Machine-learning estimates, not calculations

- Dy(10-11) with a cubic La(111) overlayer: ML-predicted r²SCAN+rVV10 work of separation 1.91 J/m²
- CaCN2(01-12) with a MgPdF6(01-12) overlayer: ML-predicted r²SCAN+rVV10 work of separation 0.82 J/m²
- NdMg2(111) with an In(101) overlayer: ML-predicted r²SCAN+rVV10 work of separation 1.89 J/m²
- La2O2Se(0001) with a MgCu2(111) overlayer: ML-predicted r²SCAN+rVV10 (remark: this method failed a lab check: work of separation) work of separation 1.07 J/m²
- BaF2(111) with a Pd20Te7(11-20) overlayer: ML-predicted r²SCAN+rVV10 (remark: this method failed a lab check: work of separation) work of separation 0.41 J/m²
- P4/nmm ZrS(001) on I-42m Cu2ZnGeS4(110): ML-predicted r²SCAN+rVV10 (remark: this method failed a lab check: work of separation) work of separation 0.58 J/m²
- P63/mcm Sc5Ge3(10-10) on Fm-3m Na2S(110): ML-predicted r²SCAN+rVV10 (remark: this method failed a lab check: work of separation) work of separation 1.22 J/m²
- LaMg3(100) with an AlTi4N3(0001) overlayer: ML-predicted r²SCAN+rVV10 work of separation 2.37 J/m²
- Im-3m W(100) on Pm-3m HoRh(100): ML-predicted r²SCAN+rVV10 work of separation 5 J/m²
- Zr3GeO8(001) with a Mo(110) overlayer: ML-predicted r²SCAN+rVV10 (remark: this method failed a lab check: work of separation) work of separation 2.41 J/m²
- KMgF3(110) with a V2AlC(0001) overlayer: ML-predicted r²SCAN+rVV10 (remark: this method failed a lab check: work of separation) work of separation 0.87 J/m²
- CsCl(110) with a Zn(0001) overlayer: ML-predicted r²SCAN+rVV10 (remark: this method failed a lab check: work of separation) work of separation 0.35 J/m²
- PtAl(111) with a Ru(0001) overlayer: ML-predicted r²SCAN+rVV10 work of separation 3.84 J/m²
- SrMoO4(112) with a Ta5Ge3(110) overlayer: ML-predicted r²SCAN+rVV10 (remark: this method failed a lab check: work of separation) work of separation 1.7 J/m²
- Tm(0001) with a TaSi2(10-11) overlayer: ML-predicted r²SCAN+rVV10 work of separation 3.47 J/m²
- Im-3m Fe(100) on P6/mmm MgB2(10-11): ML-predicted r²SCAN+rVV10 work of separation 3.98 J/m²